Surrogate-model predictions

TiSi<sub>2</sub>(010) [Fddd] grown on spinel ZnCr<sub>2</sub>O<sub>4</sub>(100) | surrogate r²SCAN+rVV10 (remark: this method failed a lab check: work of separation) | work of separation: 2.26 J/m²
Fm-3m PtSn2(111) on Pm-3m ScRh3(110) | surrogate r²SCAN+rVV10 | work of separation: 3.25 J/m²